Estimates for ideal, clean interfaces

Pm-3m TmAu(110) with a C2/m TaSb2(10-1) overlayer by ML-estimated r2SCAN+rVV10 -> work of separation 1.81 J/m²
Fm-3m Al(111) with a Pm-3m TbHg(100) overlayer by ML-estimated r2SCAN+rVV10 -> work of separation 2.3 J/m²
I-4 BAsO4(100) with an I4/m Ta4N5(100) overlayer by ML-estimated r2SCAN+rVV10 (remark: this method failed a lab check: work of separation) -> work of separation 3.33 J/m²
I4/mcm W2B(101) on Cmcm TaB(111) by ML-estimated r2SCAN+rVV10 -> work of separation 7.78 J/m²
RuAl(110) coating on corundum-type In2O3(0001) by ML-estimated r2SCAN+rVV10 (remark: this method failed a lab check: a work of adhesion's change between two substrates) -> work of separation 1.69 J/m²
Pnnm CaBr2(100) with an Im-3m Li(100) overlayer by ML-estimated r2SCAN+rVV10 (remark: this method failed a lab check: work of separation) -> work of separation 0.37 J/m²
I4/mmm Gd2BiO2(103) on P-3m1 BaMg2P2(0001) by ML-estimated r2SCAN+rVV10 (remark: this method failed a lab check: work of separation) -> work of separation 0.9 J/m²
P63/mmc NbSe2(0001) on Fm-3m ZrO2(110) by ML-estimated r2SCAN+rVV10 (remark: this method failed a lab check: work of separation) -> work of separation 0.54 J/m²
Pnma CaZrO3(001) with a Fm-3m Ir(110) overlayer by ML-estimated r2SCAN+rVV10 (remark: this method failed a lab check: work of separation) -> work of separation 2.07 J/m²
Cmc2_1 Bi2SiO5(110) with a Pnnm NiSb2(010) overlayer by ML-estimated r2SCAN+rVV10 (remark: this method failed a lab check: work of separation) -> work of separation 0.84 J/m²
P4mm PbTiO3(100) with a P-3m1 MgAl2C2(0001) overlayer by ML-estimated r2SCAN+rVV10 -> work of separation 2.03 J/m²
I4/mmm La2O2Te(103) with an Im-3m W(110) overlayer by ML-estimated r2SCAN+rVV10 (remark: this method failed a lab check: work of separation) -> work of separation 1.53 J/m²
R-3m B13C2(01-12) on P63/mmc K3P(10-10) by ML-estimated r2SCAN+rVV10 (remark: this method failed a lab check: work of separation) -> work of separation 0.94 J/m²
Pm-3m HfRu(100) on C2/m TaTe2(20-1) by ML-estimated r2SCAN+rVV10 -> work of separation 2.29 J/m²
Pm-3m YMg(110) with a C2/m Ni3Sn4(100) overlayer by ML-estimated r2SCAN+rVV10 -> work of separation 2.91 J/m²
Pt(111) coating on RuB2(210) by ML-estimated r2SCAN+rVV10 (remark: this method has passed no lab check, and failed one on pairs that react) -> work of separation 4.07 J/m²
P-1 HfZrO4(001) [baddeleyite (001)] with a Fm-3m ZrO2(110) overlayer by ML-estimated r2SCAN+rVV10 -> work of separation 2.01 J/m²
Pm-3m ScPt3(111) with a R-3m Ti5Al2C3(0001) overlayer by ML-estimated r2SCAN+rVV10 -> work of separation 4.8 J/m²
Pnnm CuSe2(010) with a Pbam Ti9Se2(010) overlayer by ML-estimated r2SCAN+rVV10 -> work of separation 2.56 J/m²
Fm-3m TiN(100) with a Cmcm YGe(010) overlayer by ML-estimated r2SCAN+rVV10 -> work of separation 1.39 J/m²
R-3m Th3N4(01-15) with a R-3m Pt2Te3(0001) overlayer by ML-estimated r2SCAN+rVV10 (remark: this method failed a lab check: work of separation) -> work of separation 0.73 J/m²
Fm-3m SrF2(110) with a Pa-3 PdAs2(100) overlayer by ML-estimated r2SCAN+rVV10 (remark: this method failed a lab check: work of separation) -> work of separation 0.38 J/m²
Pd(111) coating on C54-type TiSi2(010) by ML-estimated r2SCAN+rVV10 (remark: this method has passed no lab check, and failed one on pairs that react) -> work of separation 4.21 J/m²
Cmc2_1 Al4CO4(110) with a Fd-3m YRh2(111) overlayer by ML-estimated r2SCAN+rVV10 (remark: this method failed a lab check: work of separation) -> work of separation 2 J/m²